# Approximate values from a learned model for possibly hypothetical materials (not calculations)

monoclinic Ca$_2$P$_2$O$_7$(51-1) slab [C2/m], from the bulk band edges by ML-HSE -> ionization energy 8.0 eV